compound & space group & theory & remark & result \\
\hline
Si$_{0.8}$In$_{0.2}$O$_{1.9}$ on an indium antimonide substrate & - & ML-r²SCAN with hybrid band edges & a learned potential made the glass; this method failed a lab check & band offset CBM(Si$_{0.8}$In$_{0.2}$O$_{1.9}$) − CBM(InSb) 3.12 eV \\
Mn$_{2}$Pd$_{3}$Al & Cmmm, No. 65 & ML-r²SCAN & - & estimated energy gap 0.00 eV \\